Machine-learning estimates, not calculations

According to estimated r²SCAN+rVV10, a Pd (111)/trigonal GeO$_{2}$ (10-10) stack (remark: this method failed a lab check: work of separation) has an ideal work of separation of 2.5 J m-2.
At the estimated r²SCAN+rVV10 level, a NaLuS$_{2}$ (0001)/AlP (111)A stack shows an ideal work of separation of 0.52 J m-2.
According to estimated r²SCAN+rVV10, a Li (111)/TiRu (110) stack has an ideal work of separation of 2.31 J m-2.
At the estimated r²SCAN+rVV10 level, a TaIr$_{3}$ (100)/Hf$_{3}$Al$_{3}$C$_{5}$ (0001) stack shows an ideal work of separation of 4.92 J m-2.
At the estimated r²SCAN+rVV10 level, a CoPt (100)/Ni$_{2}$Si (001) stack shows an ideal work of separation of 4.07 J m-2.
According to estimated r²SCAN+rVV10, a Mo$_{3}$B$_{2}$ (201)/NbAs (001) stack has an ideal work of separation of 4.6 J m-2.
At the estimated r²SCAN+rVV10 level, P63/mmc V2AlC(0001) on P63/mmc K3Sb(0001) (remark: this method failed a lab check: work of separation) shows an ideal work of separation of 0.82 J m-2.
According to estimated r²SCAN+rVV10, a La$_{4}$Ti$_{3}$O$_{12}$ (0001)/NiF$_{2}$ (101) stack has an ideal work of separation of 1.03 J m-2.
According to estimated r²SCAN+rVV10, Cmcm ZrSi(010) on P63mc CuI(10-10) (remark: this method failed a lab check: work of separation) has an ideal work of separation of 0.84 J m-2.
According to estimated r²SCAN+rVV10, a RuAl (110)/InGaAs$_{2}$ (100) [zincblende (110)] stack (remark: this method failed a lab check: work of separation) has an ideal work of separation of 2.33 J m-2.
According to estimated r²SCAN+rVV10, a Sc$_{2}$C (10-10)/SrTiO$_{3}$ (110) stack (remark: this method failed a lab check: work of separation) has an ideal work of separation of 2.19 J m-2.
At the estimated r²SCAN+rVV10 level, an Ag (001) coating on rock salt-type NbC (001) (remark: this method has passed no lab check, and failed one on pairs that react) shows an ideal work of separation of 1.66 J m-2.